Values estimated by a neural network (not simulated directly).

CaMg3Zn (space group P21/m), (110) surface | ML-r2SCAN | surface energy per unit area 0.73 J m⁻²
Hf2N (space group Fd-3m) | ML-r2SCAN | modulus of rigidity (G) 88 GPa
HfGeO4 (space group Cmmm), Ge_Hf, in the growth environment that most promotes this defect | ML-r2SCAN with HSE06 band edges (remark: further charges may be stable) | formation energy with the Fermi level at midgap 0.59 eV
CaHfO3 (space group R-3), Ca on Hf's site | ML-r2SCAN with HSE06 band edges (remark: further charges may be stable) | acceptor ionization energy (0/-) 1.15 eV
CrPb gate on Al2O3, with 7 O/nm² at the interface | ML-r2SCAN (remark: a learned potential made the glass; this method failed a lab check) | metal gate effective work function 4.96 eV
LaTlClO2F (space group C2/m), temperature: 300 | ML-r2SCAN+rVV10 | direction-averaged phonon thermal conductivity of the isotopically pure crystal at 300 K from the Boltzmann transport equation with r2SCAN 2.96 W m⁻¹ K⁻¹
Ba9YZrGe14 (space group R3) | ML-r2SCAN+rVV10 | predicted band gap Eg 0.00 eV
Zr0.5Nb0.5O1.93N0.21/SiGe interface | ML-r2SCAN with hybrid band edges (remark: a learned potential made the glass; this method failed a lab check) | electron barrier height 0.57 eV
Ag2LiNpO4 (space group P2/m) | ML-r2SCAN | mh* 3.9 m0
Si–Sb–Te–Se glass (22 at.% Si, 43 at.% Sb, 22 at.% Te and 13 at.% Se) | ML-r2SCAN+D3 (remark: a learned potential made the glass) | predicted energy gap excluding band tails 1.10 eV
Tl(0001) on Ta2O5(110) (B-type pentoxide structure) | ML-r2SCAN+rVV10 with HSE06 band edges | φBn 1.62 eV
1L SnSe2 in contact with PtTe2 | ML-r2SCAN+rVV10 with HSE06 band edges (remark: this method failed a lab check) | φBn 0.15 eV
glassy Co–Ga–Zr (71 at.% Co, 20 at.% Ga and 9 at.% Zr) | ML-r2SCAN (remark: a learned potential made the glass) | energy of formation ΔEf -0.05 eV per atom
Hf8RhPd3 (space group P4/mmm) | ML-r2SCAN | bulk resistivity at room temperature 23.3 μΩ-cm
FeCo5Pd4 (space group C2/m) | ML-r2SCAN | predicted band gap Eg 0.00 eV
Sr8Ir7O24 (space group P-3m1) | ML-r2SCAN | B0 146 GPa
Si-Y-Sr-O-N glass (cation ratio Si:Y:Sr = 72:20:8, N/(N+O) = 0.08) | an ML model of a learned potential | density 3.10 g/cm³
La0.9Tm0.1O1.5/AlGaAs2 interface | ML-r2SCAN with hybrid band edges (remark: a learned potential made the glass; this method failed a lab check; 4f levels left out) | electron barrier height 1.26 eV
Mn5Si2S3 (space group C2/m) | ML-PBEsol | bulk resistivity at room temperature 121 μΩ-cm
ordered Hf0.5Zr0.5RhSb (space group R3m) | ML-r2SCAN and r2SCAN+rVV10 | high-frequency dielectric constant 14.6
BaZr4Se2S6 (space group C2/m), (100) facet | ML-r2SCAN+D4 | surface energy per unit area 0.46 J m⁻²
In (101) on top of KBr (001) (rock salt type) | ML-r2SCAN+rVV10 with HSE06 band edges | φBn 2.29 eV
Ca4Ta6GeO21 (space group Pnma) | ML-HSE06 | predicted band gap Eg 4.73 eV
Cmcm ScGe(010) on P4/nmm AgLaOS(001) | ML-r2SCAN+rVV10 with HSE06 band edges (remark: this method failed a lab check) | φBn 0.54 eV
Rb2Au3Pb (space group Pmma) | ML-HSE06 | predicted band gap Eg 0.00 eV
CuZn (110) on top of MoO2 (−101) (tugarinovite type) | ML-r2SCAN+rVV10 (remark: this method failed a lab check) | work of separation (WoS) 0.92 J m⁻²
Sr3SnAs4 (space group Pnma) | ML-HSE06 | predicted band gap Eg 1.05 eV
ZrTaLaOx glass (Zr:Ta:La = 70:19:11) | ML-r2SCAN with HSE06's shift (remark: a learned potential made the glass; this method failed a lab check) | predicted optical band gap Eg from the Tauc plot 4.98 eV
SrZn2Cl6 (space group P-31m), (0001) facet | ML-r2SCAN+rVV10 | IP 7.79 eV
CdSiAs2 (space group C2/m), Cd_As | ML-DD-RSH-CAM (remark: further charges may be stable) | acceptor ionization energy (0/-) 0.66 eV
CaGa2O4 (space group R-3m), (0001) facet | ML-r2SCAN+rVV10 | IP 6.44 eV
RhPt3Sn4 (space group P2/m) | ML-r2SCAN | bulk resistivity at room temperature 10.3 μΩ-cm